Task: estimate the ML-r2SCAN+U and HSE06 result for CrCaP2O8F2 (P-1, No. 2).
Answer: ε∞ 3.57

Q: What does ML-r²SCAN give for AlAg3S3 (P21/c, No. 14)?
A: The high-frequency dielectric constant ε∞ (r2SCAN) is 6.55.

Task: estimate the ML-r2SCAN+U result for MoWO6 (R-3, No. 148).
Answer: ε∞ 7.30

Q: What does ML-HSE06 give for Sr2BiScS5 (Cmc21)?
A: The ε∞ is 6.55.